Output of a DFT surrogate for known or invented materials (not simulated directly)

When Al6B15Co73Nb6 metallic glass is calculated with ML-r2SCAN meta-GGA (remark: a learned potential made the glass), the gravimetric density is 8.12 g/cm³. When a-ZnZrOxNy (Zn:Zr = 92:8, O:N = 16:84) is calculated with ML-r2SCAN+rVV10 (remark: a learned potential made the glass), the gravimetric density is 5.52 g/cm³. We ran ML-r2SCAN+rVV10 with HSE06 band edges on a silicon interstitial (Si_i) in tetragonal Ga2SiTe in I-42d (remark: further charges may be stable) and found that its E(0/+1) - E_VBM is 0.55 eV. When hexagonal intermetallic YRh5 in P6/mmm is calculated with ML-DFT (PBEsol), the intrinsic resistivity at 300 K is 31.0 μΩ-cm.